potassium triniobate (Cmcm), Cr(Nb), in the growth regime where the defect forms most readily; ML-r²SCAN with HSE06 band edges (remark: further charges may be stable); defect formation energy at mid-gap: 0.60 eV
In10PdPt6 (0001) surface (P-6m2); ML-GGA-PBEsol; E_surf: 0.93 J m-2
Pt4InC3 (20-21) surface (P6_3/mmc); ML-r²SCAN; HCOO adsorption energy using the regularized-restored SCAN (r²SCAN) functional: -1.82 eV
LiTi4VO8 (C2/m); ML-r²SCAN+U; bulk modulus: 152 GPa